This document contains no calculations or measurements, only machine-learned estimates of what each named method would give. Some random noise has been added.

Note that the ML-HSE06 binding energy (positive if they attract) (between neutral defects) for H incorporated on the O sublattice next to Ag at an interstitial site in bromellite (beryllium oxide) is 6.5 eV.
Estimated binding energy of the complex for neutral defects (energy cost of separating the pair) for the In-In pair (InB–InB) in cubic AsB (F$\bar{4}$3m) (ML-HSE06): 0.12 eV.
In ML-HSE06, the association energy for neutral pair from neutral constituents (energy released on pairing) associated with Bi on the O site adjacent to B at an interstitial site in monoclinic HfO2 is 1.9 eV.
Within ML-HSE06, the binding energy (positive if they attract) (between neutral defects) for the Fe$_\text{Si}$–Se$_\text{O}$ complex in tetragonal ZrSiO$_{4}$ (I4$_{1}$/amd, No. 141) comes to 1.9 eV.
If ML-HSE06 is used for Cu on In's site next to Se on P's site in zinc-blende InP (F-43m), the resulting binding energy (neutral pair from neutral constituents, energy cost of separating the pair) is 1.0 eV.
ML-HSE06 predicts the defect-pair binding energy for one Zr atom in place of a host Mo atom with Ti occupying one Mo site as its nearest neighbour in 1L MoS$_2$ (remark: all defects neutral) to be about 1.0 eV.
The predicted binding energy of the complex (energy cost of separating the pair) for neutral defects for an interstitial vanadium atom neighboring a substitutional selenium impurity at the oxygen site in C-type Sc2O3, using ML-HSE06, is -0.1 eV.
The ML-HSE06 binding energy of the complex (neutral defects, isolated defects minus complex) for Si on O's site next to interstitial Ta in theta-Al2O3 (C2/m) is 4.6 eV.
For the binding energy (positive if they attract) (between neutral defects) for the (Te_O–Cu_i) defect complex in rutile titanium(IV) oxide (P42/mnm, #136), the ML-HSE06 value is about -1.2 eV.
When the Nb_{Ge}-Li_{Ge} complex in α-quartz germanium dioxide (P3₁21, trigonal) is treated with ML-HSE06, the E_bind (positive = bound) for neutral pair from neutral constituents is 4.6 eV.
In the case of a pair made of Y replacing B and a native B interstitial in zinc blende BN, the E_b for neutral pair from neutral constituents (energy cost of separating the pair) from ML-HSE06 is 0.7 eV.
Q: What is the ML-HSE06 binding energy E_b (neutral defects, positive means attraction) for the Agᵢ-Sr_Ce complex in fluorite ceric oxide? A: 3.67 eV.
In this work, the binding energy (positive if they attract) (between neutral defects) for a defect pair of Cr replacing Cu and Bi replacing O in cubic Cu<sub>2</sub>O (Pn-3m) at the ML-HSE06 level is 1.70 eV.
System: the (Ru_i–Cu_Sc) defect complex in cubic O3Sc2 (Ia-3, #206); functional: ML-HSE06; binding energy of the complex for neutral defects (isolated defects minus complex): 5.20 eV.
For the F interstitial paired with the vanadium interstitial in wurtzite gallium(III) nitride (P6₃mc), the ML-HSE06 binding energy (positive if they attract) (between neutral defects) is about 3.7 eV.
Turning to Sb on O's site next to interstitial Zn in theta-Al2O3 (C2/m), the ML-HSE06 pair binding energy (neutral pair from neutral constituents, positive means attraction) amounts to about 3.17 eV.
Modelling N_O–Nb_Ge in α-quartz GeO2 (P3121) with ML-HSE06, one finds that the binding energy for neutral defects (> 0 is attractive) is 3.2 eV.
